Estimated by a model fitted to DFT

surrogate r²SCAN+rVV10 predicts that the Pm-3m ErMg(110)/I4/mmm Sr4As2O(001) interface (remark: this method failed a lab check: work of separation) has a work per unit area to separate the interface into two free surfaces of 0.9 J/m². surrogate r²SCAN+rVV10 gives the Fm-3m NdSe(100)/I4/m Ti4O5(100) interface a work per unit area to separate the interface into two free surfaces of 1.74 J/m². surrogate r²SCAN+rVV10 predicts that Fm-3m ThGe(100) on P-6m2 ZrTe(10-10) has a work per unit area to separate the interface into two free surfaces of 0.84 J/m². surrogate r²SCAN+rVV10 predicts that the P4/mmm CuAu(001)/P6_3mc KSnAs(10-10) interface (remark: this method failed a lab check: work of separation) has a work per unit area to separate the interface into two free surfaces of 1.58 J/m². surrogate r²SCAN+rVV10 predicts that the Fm-3m NdS(100)/Cmcm NbB(010) interface has a work per unit area to separate the interface into two free surfaces of 2.17 J/m². surrogate r²SCAN+rVV10 gives the Pm-3m VRh3(100)/Cmc2_1 K2Se3(010) interface (remark: this method failed a lab check: work of separation) a work per unit area to separate the interface into two free surfaces of 2.93 J/m². surrogate r²SCAN+rVV10 gives the I4/mmm WSi2(101)/P6_3/mmc Mg(10-11) interface a work per unit area to separate the interface into two free surfaces of 2.18 J/m². surrogate r²SCAN+rVV10 gives the I4_1md TaP(101)/Pnma TiB(101) interface a work per unit area to separate the interface into two free surfaces of 4.31 J/m². surrogate r²SCAN+rVV10 predicts that the I4/mmm Pt2Si(112)/R-3m BaSiF6(11-20) interface (remark: this method failed a lab check: work of separation) has a work per unit area to separate the interface into two free surfaces of 0.28 J/m². surrogate r²SCAN+rVV10 gives Hf(0001) on a W-terminated WC(0001) substrate (remark: this method has passed no lab check, and failed one on pairs that react) a reversible work per unit area to separate the interface into two free surfaces of 4.66 J/m². surrogate r²SCAN+rVV10 gives the Pm-3m TmMg(100)/R-3m RbSmO2(10-14) interface (remark: this method failed a lab check: work of separation) a work per unit area to separate the interface into two free surfaces of 1.6 J/m². surrogate r²SCAN+rVV10 predicts that the I4/mcm CsN3(112)/R-3m LiRhO2(10-14) interface has a work per unit area to separate the interface into two free surfaces of 1.19 J/m².